Machine-learning estimates, not calculations

o-HfO2 [Pca2_1, no. 29], O vacancy defect next to an interstitial Cu atom (v_O–Cu_i); ML-predicted DFT-HSE06; binding energy of the complex for Fermi level at the host's own trapped hole's level (> 0 is attractive): -0.58 eV